Estimates, from a fitted model

For each compound: ML-estimated elastic modulus [gigapascals]; ML-estimated melting temperature [K]; ML-estimated room-temperature thermal conductivity [W/m·K]; ML-estimated enthalpy of formation from the elements [eV/atom]
Rh2O: 148 1662 32.3 -0.33
Cs2TeC2: 20.6 908 1.35 -0.30
Nb7Mo6: 211 2492 115 -0.13
Nb0.32Co2.68: 229 1602 34.1 -0.08
SmFe10.89Ir0.11Mo: 176 1553 9.2 0.00
MgFe2: 131 1360 21.2 0.02
NbTiTe: 92 1851 7.1 -0.55
Nd2Se7Si2: 53 1305 0.79 -1.33
Fe0.99Ni0.01: 203 1749 79 0.01
GdAl1.7Si0.3: 132 1674 10.5 -0.61
BaSAs2: 45.1 1307 1.44 -1.12
La3Er2Sn4: 85 1804 2.70 -0.85
FeSbSe [F-43m]: 202 1311 5.9 -0.28
CdAl2Si2 [P-3m1]: 85 1002 18.0 -0.02
Mo2SnN: 202 1620 17.6 -0.20
Si0.97Ge0.03B3: 291 1777 33.9 -0.08